Estimated by a model fitted to DFT

Q: What does surrogate r2SCAN+rVV10 give for cubic ScPt3(100)/tetragonal tungsten disilicide (110)?
A: The work of separation is 4.47 J/m^2.

Task: estimate the surrogate r2SCAN+rVV10 result for cubic LaRu2(110)/cubic Ni3Ge(100).
Answer: work of separation 4.29 J/m^2

Q: What does surrogate r2SCAN+rVV10 give for cubic Mg3NF3(100)/tetragonal AgLaOS(102)?
A: The work of separation is 1.13 J/m^2.

Task: estimate the surrogate r2SCAN+rVV10 result for P63/mmc Zn(10-10) on Fm-3m HfO2(110) (remark: this method failed a lab check: work of separation).
Answer: work of separation 0.9 J/m^2

Q: What does surrogate r2SCAN+rVV10 give for orthorhombic Ir2Si(001)/cubic LaNi2(100)?
A: The work of separation is 3.51 J/m^2.

Q: What does surrogate r2SCAN+rVV10 give for hexagonal beryllium(0001)/monoclinic lutetium pyrosilicate (110) (remark: this method failed a lab check: work of separation)?
A: The work of separation is 0.85 J/m^2.

Task: estimate the surrogate r2SCAN+rVV10 result for cubic rhodium(110)/hexagonal niobium disilicide (10-10).
Answer: work of separation 6.57 J/m^2

Q: What does surrogate r2SCAN+rVV10 give for I4/mmm VNi3(001) on Pm-3m TaIr3(100)?
A: The work of separation is 5.8 J/m^2.

Q: What does surrogate r2SCAN+rVV10 give for cubic triiron silicide (110)/cubic yttrium sesquicarbide (110)?
A: The work of separation is 2.3 J/m^2.

Q: What does surrogate r2SCAN+rVV10 give for cubic TbMg(100)/cubic TaIr3(110)?
A: The work of separation is 4.51 J/m^2.

Q: What does surrogate r2SCAN+rVV10 give for cubic NdCd(100)/cubic TbZn(110)?
A: The work of separation is 2.25 J/m^2.

Q: What does surrogate r2SCAN+rVV10 give for the Pb-terminated tetragonal perovskite-type lead titanate (100)–titanium(0001) interface (remark: this method failed a lab check: a work of adhesion's change between two substrates)?
A: The work of separation is 1.97 J/m^2.